Learned estimates of DFT results for possibly hypothetical materials:

Ga2Se3 (gallium(III) selenide) (Cc), As atom occupying a Se lattice site; ML-r2SCAN with HSE06 band edges (remark: further charges may be stable); acceptor ionization energy (0/-1) 0.50 eV
CdAg2SiTe4 (I-42m), P atom occupying a Si lattice site; ML-r2SCAN+rVV10 with HSE06 band edges (remark: further charges may be stable); acceptor ionization energy (0/-1) 0.93 eV
AgPH2S4 (P1), P vacancy; ML-r2SCAN+rVV10 with HSE06 band edges (remark: further charges may be stable); acceptor ionization energy (0/-1) 1.47 eV
CoSb2Se4 (C2/m), interstitial Se; ML-r2SCAN+rVV10 with HSE06 band edges (remark: further charges may be stable); acceptor ionization energy (0/-1) 0.75 eV